Machine-learning estimates, not calculations

Q: What does estimated r²SCAN+rVV10 give for spinel magnesium indium sulfide (100) deposited on orthorhombic strontium bismuth tantalate (100)?
A: The work of interfacial separation is 1 J/m².

Task: estimate the estimated r²SCAN+rVV10 result for orthorhombic hafnium monosilicide (001) deposited on rhombohedral RbTmO2(10-14) (remark: this method failed a lab check: work of separation).
Answer: work of interfacial separation 1.5 J/m²

Task: estimate the estimated r²SCAN+rVV10 result for trigonal BaMg2Bi2(0001) deposited on orthorhombic AlGaN2(100) [wurtzite (11-20)].
Answer: work of interfacial separation 1.2 J/m²

Q: What does estimated r²SCAN+rVV10 give for trigonal praseodymium(III) oxide (0001) deposited on chalcopyrite magnesium germanium phosphide (110)?
A: The work of interfacial separation is 1.2 J/m².